Rough figures, taken from calculations and perturbed at random

wurtzite AlN (P63mc, #186), Li_Al–Sc_Al pair
functional: approximate HSE06
transition level ε(−2/−1) measured from the VBM: 1.68 eV

Si2N2O (Cmc21), Al on Si's site next to Al on Si's site
functional: approximate HSE06
transition level ε(0/+1) measured from the VBM: -0.4 eV

cubic GaAs, Cu_Ga–V_As pair
functional: approximate HSE06
remark: the host may rearrange around Cu_Ga–v_As(-3)
transition level ε(−3/−1) measured from the VBM: 1.3 eV

ordered Hf0.5Zr0.5O2 (Pc, #7), Al_Hf–V_O pair, alloy with ordered site occupancy
functional: approximate HSE06
transition level ε(0/+1) measured from the VBM: 3.76 eV

hexagonal La2O3 (P-3m1), Hf on La's site next to a vacancy of O
functional: approximate HSE06
transition level ε(−3/−2) measured from the VBM: 4.65 eV

ferroelectric orthorhombic HfO2, N_O–H_i pair
functional: approximate HSE06
transition level ε(+2/+4) measured from the VBM: 1.92 eV

beta-Ga2O3 (C2/m, #12), C_O–Si_Ga pair
functional: approximate HSE06
transition level ε(0/+1) measured from the VBM: 3.02 eV

monoclinic ZrO2, Ge_Zr–V_O pair
functional: approximate HSE06
transition level ε(0/+2) measured from the VBM: 3.53 eV

molybdenite (MoS2) (P63/mmc, #194), Ta_Mo–H_i pair
functional: approximate HSE06
transition level ε(−1/0) measured from the VBM: 1.5 eV

wurtzite GaN, As_N–Be_Ga pair
functional: approximate HSE06
remark: As_N–Be_Ga can rearrange into a lower defect
transition level ε(−1/0) measured from the VBM: 1.7 eV

4H-SiC (P63mc, #186), Ge_Si–V_C pair
functional: approximate HSE06
transition level ε(+1/+2) measured from the VBM: 1.91 eV

zinc-blende SiGe (F-43m), B on Ge's site next to a vacancy of Si, an ordered alloy
functional: approximate HSE06
transition level ε(0/+1) measured from the VBM: 0.35 eV